# Approximate values from a learned model for real and hypothetical materials

We ran ML-r²SCAN+rVV10 on Fr2PtSe2 in Immm and found that its energy offset between the first and second valence bands is 0.733 eV.
When VSe2Cl2 in C2/m is calculated with ML-r²SCAN+rVV10, the energy offset between the first and second valence bands is 0.430 eV.